ML estimates:

Crystal & Space group & Functional & Predicted band gap [eV] \\
\hline
LiVCl6 & R-3 & ML-r2SCAN & 0.98 \\
Sc6MoBi2 & P-62m & ML-r2SCAN & 0.00 \\